Read every value below as a machine-learned estimate of what the stated method would give, not as a calculation or measurement. Some random noise has been added.

Our surrogate r2SCAN meta-GGA estimate of the segregation energy (best interface site versus semiconductor bulk, negative values favour pile-up) for the RhSi/Ge (110) interface with beryllium occupying one Ge site (remark: an idealized interface) is about -1.4 eV.
Surrogate r2SCAN meta-GGA predicts the interface segregation energy (referenced to the dopant inside the semiconductor, negative if the best interface site attracts it) for the B_i defect at the interface of Gd3Si5 (AlB2 type with ordered vacancies) on SiGe (110) (remark: an idealized interface) to be -4.5 eV.
With the surrogate r2SCAN meta-GGA functional, the dopant segregation energy (best interface site relative to the semiconductor interior, negative if the interface is preferred) for the lithium interstitial at the junction of Nb3Rh and Si (100) (remark: an idealized interface) works out to about -0.92 eV.
For reference, the surrogate r2SCAN meta-GGA segregation energy (energy change on moving the dopant from inside the semiconductor to its most stable interface site) for the CoSi/Ge (100) interface with an extra tantalum atom between lattice sites (remark: an idealized interface) is -3.4 eV.
If you need the best-site segregation energy for one copper atom in an interstitial position sitting between the NbC film and the SiGe (110) surface (remark: an idealized interface), surrogate r2SCAN meta-GGA gives about -1.72 eV.
The surrogate r2SCAN meta-GGA functional places the segregation energy (minimum dopant energy over interface sites minus its energy within the semiconductor) for the tellurium-on-Si substitution where ScPt meets SiGe (100) (remark: an idealized interface) at -2.4 eV.
With exchange and correlation described by surrogate r2SCAN meta-GGA, the interfacial segregation energy for an interstitial zirconium atom at the PtAl2/Ge (100) interface (remark: an idealized interface) is -2.9 eV.
System: a single silver interstitial sitting between the WSi2 film and the SiGe (100) surface (remark: an idealized interface); functional: surrogate r2SCAN meta-GGA; interface segregation energy (referenced to the dopant inside the semiconductor, negative if the best interface site attracts it): about -2.2 eV.
For reference, the surrogate r2SCAN meta-GGA minimum segregation energy (interface minus semiconductor interior, at the most favourable site) for the Cl_i defect located at the SiGe (110)/ScGe (CrB type) boundary (remark: an idealized interface) is about -1.9 eV.
